Formula	Space group	System	Functional	Remark	Result
Ca3TeSeS	Pnma, no. 62	-	ML-GW (G₀W₀@r2SCAN)	-	estimated band gap 3.27 eV
Mg4Y3	R-3, no. 148	-	ML-r2SCAN meta-GGA	-	shear modulus 21.2 GPa
PdS2(001) [Pbca] with a LaGaO3(001) [Pnma] overlayer	-	-	ML-r2SCAN+rVV10 with HSE06 band edges	-	valence offset (film less substrate) -2.11 eV
Al0.6875Ga0.3125As0.375Sb0.625/In0.4375Al0.125Ga0.4375As heterojunction, pseudomorphic on In0.375Al0.625As(001)	-	-	ML-HSE06+SOC	this method failed a lab check	electron barrier from the first layer into the second -0.74 eV
Pb2CaBaO6	C2/m	-	ML-r2SCAN+U	-	estimated band gap 1.65 eV
CaIn2Te2Se2	Cccm, no. 66	-	ML-r2SCAN and r2SCAN+rVV10	-	static permittivity 16.7
amorphous Se16Zr84	-	-	ML-r2SCAN+rVV10	a learned potential made the glass	formation energy -0.41 eV/atom
SnS	Cmcm	(010) surface	ML-r2SCAN+rVV10	-	ionization energy 4.54 eV
Cu4SiP8	I4_1/a, no. 88	Ge substituting for P	ML-r2SCAN with HSE06 band edges	further charges may be stable	transition level above valence band (0/-1) 0.19 eV
a-GeAsS (atomic ratio Ge:As:S = 34:10:56)	-	-	an ML model of a learned potential	-	density 3.14 g/cm³
Ca2Pd3	Immm	(121) surface	ML-RPBE	-	surface energy 0.74 J/m2
Ti2Pt3Ag	Pmma, no. 51	Pt and Ag on each other's sites, charge: 0	ML-r2SCAN meta-GGA	-	energy to exchange two nearby atoms 0.40 eV
Hf2Mo2N (10-14) surface	R-3m, no. 166	-	ML-r2SCAN meta-GGA	-	surface energy 2.38 J/m2
Sr4Mg3Ag (102) surface	P4/mmm, no. 123	-	ML-r2SCAN meta-GGA	-	work function 2.78 eV
SrAl2ZrO6 (112) surface	C2/c, no. 15	-	ML-RPBE	-	adsorption energy of H by RPBE 0.88 eV
Cd2Ga2S5	C2	(001) surface, from the bulk band edges	ML-HSE06 hybrid DFT	-	ionization energy 6.79 eV